Formula	Symmetry	Method	Bulk modulus [GPa]
Ba3Ca2O18SrZr6	R3	ML-DFT (r2SCAN)	150